Machine-learning estimates for possibly hypothetical materials (not first-principles results):

With ML-r2SCAN+rVV10, we obtain for amorphous Mo84B16 oxide (remark: a learned potential made the glass) a ΔEf of -2.25 eV per atom. Calculations on a-(Ga2O3)0.379(ZnO)0.621 with ML-r2SCAN+rVV10 (remark: a learned potential made the glass) yield a ΔEf of -1.83 eV per atom. Calculations on a-Mo84H16 (at.%, density 1.887 g/cm³) with ML-r2SCAN+rVV10 (remark: a learned potential made the glass) yield a ΔEf of 0.38 eV per atom. With ML-r2SCAN, we obtain for amorphous Nb40Pt34P26 (remark: a learned potential made the glass) a ΔEf of -0.64 eV per atom. Calculations on amorphous Si65Mg35 oxynitride with 38% N with ML-r2SCAN+rVV10 (remark: a learned potential made the glass) yield a ΔEf of -2.22 eV per atom. With ML-r2SCAN+rVV10, we obtain for a-(ZrO2)0.78(Ga2O3)0.14(Nb2O5)0.079 (remark: a learned potential made the glass) a ΔEf of -3.22 eV per atom. Calculations on amorphous As19Ge33Te48 with ML-r2SCAN+rVV10 (remark: a learned potential made the glass) yield a ΔEf of 0.08 eV per atom. Calculations on a-Ge24Te5Se71 (at.%) with ML-r2SCAN+rVV10 (remark: a learned potential made the glass) yield a ΔEf of -0.12 eV per atom. Calculations on amorphous Ge12In88 with ML-r2SCAN+rVV10 (remark: a learned potential made the glass) yield a ΔEf of 0.03 eV per atom. Calculations on a-(HfO2)0.675(Ga2O3)0.205(ZrO2)0.12 with ML-r2SCAN+rVV10 (remark: a learned potential made the glass) yield a ΔEf of -3.20 eV per atom. Calculations on a-Ge17As20Se25S38 (at.%) with ML-r2SCAN+rVV10 (remark: a learned potential made the glass) yield a ΔEf of -0.16 eV per atom. With ML-r2SCAN+rVV10, we obtain for a-(SiO2)0.635(BaO)0.323(P2O5)0.042 (remark: a learned potential made the glass) a ΔEf of -3.07 eV per atom.